The numbers that follow are not calculations or measurements: all are machine-learned estimates of what the specified method would give. Some random noise has been added.

[ML-predicted HSE06] The association energy (neutral defects, positive if bound) for the (S_{Ge}–Feᵢ) defect complex in zincblende GeSi (compositionally ordered alloy) is 1.5 eV.
[ML-predicted HSE06] The full dissociation energy (cost of separating the cluster into a vacancy and individual dopants, all neutral) for the SnCV cluster in diamond cubic silicon is 1.6 eV.
This section concerns a complex of one vacancy and one Ga and one Te on adjoining lattice sites in Ge, whose total neutral-cluster binding energy in ML-predicted HSE06 is 3.5 eV.
Based on ML-predicted HSE06, the complex binding energy (isolated defects minus complex) for neutral defects for a pair made of W on a lattice site and the Cl interstitial in Ge is estimated at 0.86 eV.
In the ML-predicted HSE06 description of a Hf–Y defect pair (Hf_{Si}–Y_{Si}) in diamond cubic silicon (Fd3̄m), the complex binding energy (> 0 is attractive) for neutral defects is about 2.6 eV.
